Neural-network predictions (not simulated directly)

ML-r²SCAN+U+rVV10 shifted to the HSE06 gap run on rubidium copper mercury oxide Rb4Cu2HgO4 in Cm finished: absorption threshold for vertical transitions at α = 1 μm⁻¹ = 3.2 eV